Estimates, from a fitted model

# ML-estimated melting temperature [kelvins]
Br3N | 250
CdGa2PdI10 | 550
La3AlCd9N10 | 1400
Tl2AgAsCl6 | 560
Ba2Ge5Pd5Au | 1300
Sc57Fe13 | 1400
Co9Ge (space group C2/m) | 1500
VCo2 | 1500